Learned estimates of DFT results for real and hypothetical materials (not simulated directly)

Compound & Symmetry & Method & Interband contribution to ε$_{2}$ at 1 eV \\
\hline
PdAu$_{3}$H & No. 123 & ML-r2SCAN & 15.3 \\
La3Cu7Ga2 & Cmcm & ML-r2SCAN & 45.5 \\
Mg$_{3}$AlTl$_{2}$Zn$_{6}$Hg$_{6}$Bi$_{9}$ & No. 2 & ML-r2SCAN & 37.3 \\
ZrZnIn & No. 38 & ML-r2SCAN & 26.8 \\
BaAu8Al2 & C2/m & ML-r2SCAN & 46.9 \\
LaPd$_{3}$Ga$_{2}$ & No. 194 & ML-r2SCAN & 28.2 \\
La3Y7LuFe27Ni & I4mm & ML-r2SCAN & 39.4 \\
Ba$_{2}$Rh$_{6}$P$_{3}$ & No. 141 & ML-r2SCAN & 30.6 \\
AuZrSe$_{2}$ & No. 38 & ML-r2SCAN+rVV10 & 4.83 \\
Pd$_{3}$Ge$_{2}$In$_{2}$ & No. 166 & ML-r2SCAN & 33.2 \\
Hf$_{2}$NiN & No. 63 & ML-r2SCAN & 26.5 \\
Ba$_{4}$Mg$_{8}$AlCu$_{3}$Pd$_{3}$Pt & No. 123 & ML-r2SCAN & 28.7 \\
Ta$_{2}$CAg$_{2}$ & No. 166 & ML-r2SCAN+rVV10 & 42.1 \\
SrPd3P & Cmcm & ML-r2SCAN & 23.1 \\
Co$_{2}$Si$_{3}$Pd$_{2}$Au$_{2}$ & No. 167 & ML-r2SCAN & 30.1 \\
La$_{2}$Cu$_{3}$Ga$_{4}$Ge & No. 115 & ML-r2SCAN & 28.4 \\
Hf$_{2}$Zr$_{3}$Co & No. 123 & ML-r2SCAN & 42.8 \\
Sn$_{2}$Sb$_{7}$Te$_{4}$Rh$_{2}$I$_{2}$ & No. 44 & ML-r2SCAN & 11.0 \\
Th6MnTl2 & P-62m & ML-r2SCAN & 59 \\
AlTiRuPd & No. 216 & ML-r2SCAN & 21.9 \\
Sr$_{2}$PtHg$_{3}$Ga$_{4}$ & No. 115 & ML-r2SCAN & 29.3 \\
BaScCu$_{8}$Au$_{10}$ & No. 183 & ML-r2SCAN & 43.2 \\
Sc$_{3}$Si$_{4}$Bi$_{3}$ & No. 189 & ML-r2SCAN+rVV10 & 36.1 \\
Y10Nb3As3 & P-62m & ML-r2SCAN & 31.5 \\